Rough figures, taken from calculations and perturbed at random

At the approximate r2SCAN level, the interstitial H atom [-1] in ZnTe (zinc-blende) shows an activation energy for migration (in all three dimensions) of 1.18 eV.